Surrogate-model predictions

Formula	Space group	System	Method	Result
HfO2	Pca21	one F atom in place of a host O atom immediately neighbouring substitutional In on the Hf site	estimated HSE06	binding energy when E_F lies at mid-gap 0.48 eV
orthorhombic Si2N2O	-	nearest-neighbour pair of one W atom in place of a host Si atom and Ni at an interstitial site	surrogate HSE06	complex binding energy for total charge +2 0.18 eV